amorphous Ta-Ga-La-O (cation ratio Ta:Ga:La = 54:24:22) / ML-r2SCAN+rVV10 (remark: a learned potential made the glass) / per-atom formation energy: -3.0 eV per atom
cubic SnH₆S₂F₆(110) (P2₁3, no. 198) / ML-r2SCAN+rVV10 / ionization potential (IP): 8.2 eV
amorphous Ti-Zr-La-O (cation ratio Ti:Zr:La = 36:34:30) / ML-r2SCAN+rVV10 (remark: a learned potential made the glass) / per-atom formation energy: -3.6 eV per atom
cubic molybdenum (Im-3m, no. 229), dilute limit of Al doping / ML-r²SCAN / enthalpy of solution from the pure element: -0.7 eV
ZnCr2Te4 (Fd-3m) / ML-r²SCAN / plasma frequency ω_p: 0.7 eV
tetragonal silver gallium selenide (I-42d, no. 122), at T = 300 K / ML-r2SCAN+rVV10 / monoisotopic lattice thermal conductivity: 0.7 W/m·K
AlAs/Al0.875Ga0.125As0.4375P0.5625 on InP(001) / ML-HSE06+SOC (remark: this method failed a lab check) / E_v(AlAs) - E_v(Al₀.₈₇₅Ga₀.₁₂₅As₀.₄₃₇₅P₀.₅₆₂₅): 0.0 eV
La2ZrP2N6 (R-3m) / ML-r²SCAN / CBM effective mass: 0.8 m0
hexagonal Ti₄SnC₂Te (P-6m2, no. 187), tellurium hopping between interstitial positions, path: the easiest / ML-r2SCAN on a learned potential's paths / migration barrier: 0.5 eV
hexagonal Zr₄GaC₃(10-10) (P6₃/mmc, no. 194) / ML-r²SCAN / electron work function: 3.3 eV
hexagonal Ti₂In (P6₃/mmc, no. 194), neutral indium vacancy, In-rich / ML-r²SCAN / formation energy E_f: 3.0 eV
rhombohedral RbHoSe₂(0001) on rhombohedral Ga₂O₃(0001) / ML-r2SCAN+rVV10 (remark: this method failed a lab check) / W_sep: 0.5 J/m2